Compound; Symmetry; Case; Functional; Remark; Result
AlAsSb (87.5% Sb)/Hg₀.₀₆₂₅Cd₀.₃₇₅Mg₀.₅₆₂₅S heterojunction grown on InP(001); -; -; ML-HSE06 + SOC; this method failed a lab check; valence band discontinuity ΔEv (positive if higher in AlAs₀.₁₂₅Sb₀.₈₇₅) 2.2 eV
CsKV₂S₂O₁₂; P1; -; ML-HSE06 with spin-orbit coupling where it matters, over all directions; -; electron effective mass 5 m_0
Ti₃AsC₂; P6₃/mmc; As and Ti on each other's sites, charge: 0; ML-r²SCAN; -; formation energy of a pair of neighbouring anti-site defects 6.0 eV
Ru₂MoAl; Fm3̄m; (111)-oriented surface; ML-r²SCAN; -; surface formation energy 2.5 J m-2
YGaF6; Fm-3m; -; ML-r²SCAN; -; hole effective mass 4 m_0
In0.9375Ga0.0625As/In0.5Al0.5As0.5Sb0.5 on InP(001); -; -; ML-HSE06 + SOC; this method failed a lab check; conduction band discontinuity ΔEc (positive if higher in In₀.₅Al₀.₅As₀.₅Sb₀.₅) 1.0 eV
Ru3Ga2Ge2; R-3m; -; ML-r²SCAN; -; estimated bandgap 0.0 eV
LuTa3O9; P21/m; (21-1) surface, from the bulk band edges; ML-HSE06; -; ionization potential 8.6 eV
amorphous Sb₃₄Ge₂₁Te₄₅; -; -; ML-r2SCAN with HSE06's shift; "a learned potential made the glass; this method failed a lab check"; estimated band gap energy by the Tauc method 0.4 eV
Ti₃Ru₄Ge; Pmmm; (001)-oriented surface; ML-r²SCAN; -; surface formation energy 2.6 J m-2
ScSb₅O₁₄; P2₁; -; ML-r²SCAN; -; hole effective mass 5 m_0
Ge₇Si₂₅; P1; Al replacing Ge (AlGe), at the chemical potential limit most favorable to the defect; ML-r2SCAN with HSE06 band edges; further charges may be stable; formation energy ΔEf with the Fermi level at the center of the bandgap 0.5 eV
rhombohedral RbPrSe₂(101̄4)/cubic GaAs(111)A interface, fit 2; -; -; ML-r2SCAN+rVV10 with HSE06 band edges; 4f levels left out; valence band discontinuity ΔEv (positive if higher in RbPrSe₂) -1.3 eV
Mg3Be2Ni13Pb3; P4/nmm; (112) surface; ML-r²SCAN; -; O adsorption energy (r2SCAN) -0.9 eV
K₈Zn₄Cd₃SnF₂₄; P1̄; -; ML-r²SCAN; -; isotropic average of the lattice thermal conductivity tensor at room temperature without isotopic disorder (phonon Boltzmann equation, r2SCAN meta-GGA) 1.0 W/(m K)
BaCuO₂; R3̄m; neutral O vacancy defect (VO), oxygen-rich environment; ML-r²SCAN; -; defect formation energy 2.5 eV
SmAu₂In; Fm3̄m; neutral In vacancy defect (VIn), indium-rich environment; ML-PBEsol; -; defect formation energy 1.8 eV
Er2IrSi3; P63/mmc; (0001) surface; ML-r2SCAN+rVV10; -; surface formation energy 2.1 J m-2
LiCaSb; Pnma; Sb and Li on each other's sites, charge: 0; ML-r²SCAN; -; formation energy of a pair of neighbouring anti-site defects 4.5 eV
6H-SiC(0001̄)/HfNi₂Ga interface; -; -; ML-r2SCAN with HSE06 band edges; this method failed a lab check; n-type Schottky barrier height 1.2 eV
SrMg3; Pm-3m; (111) surface; ML-RPBE; -; *OH adsorption energy ΔE from RPBE -1.7 eV
LiMnV₂O₇; Cmm2; -; ML-r2SCAN+U and HSE06; -; high-frequency dielectric constant ε∞ 4.1
MgNiSiO4; Imma; -; ML-r2SCAN+U; without LO-TO splitting; top zone-centre optical mode 876 cm⁻¹
FeZr₁₁Sn₄O₃₂; P1; -; ML-r²SCAN; -; electron effective mass 17 m_0
amorphous 77GeO₂–23WO₃ (mol%); -; -; ML-r²SCAN; a learned potential made the glass; ΔEf -2.1 eV atom⁻¹
amorphous 60.3GeO₂–23.1Ta₂O₅–11.5PbO–5.1La₂O₃ (mol%); -; -; ML-r2SCAN with HSE06's shift; "a learned potential made the glass; this method failed a lab check"; estimated band gap energy by the Tauc method 4.8 eV
RbGaS₂; I4̄2d; -; ML-HSE06, on the structure from r2SCAN; -; high-frequency dielectric constant (HSE06) 4.0
amorphous Si62Fe38 oxynitride with 26% N; -; -; ML-r2SCAN with HSE06's shift; "a learned potential made the glass; this method failed a lab check"; estimated band gap energy by the Tauc method 4.1 eV
β-AlIn₀.₂₅Ga₀.₇₅O₃/β-AlIn₀.₅Ga₀.₅O₃ heterojunction grown on β-Al₁.₂₅Ga₀.₇₅O₃(001); -; -; an ML model of a dielectric-dependent hybrid + SOC; this method failed a lab check; valence band discontinuity ΔEv (positive if higher in β-AlIn₀.₂₅Ga₀.₇₅O₃) -0.2 eV
Mg₃CrRu₂; I4̄m2; -; ML-r2SCAN, quasi-harmonic to first order; -; average linear CTE at room temperature (r2SCAN) 11 ppm/°C
Zr₃Pt₂C; Cmmm; (100)-oriented surface; ML-r²SCAN; -; WF 3.9 eV
amorphous Te65Ta31Ti4 oxide; -; -; ML-r2SCAN with HSE06's shift; "a learned potential made the glass; this method failed a lab check"; estimated band gap energy by the Tauc method 3.7 eV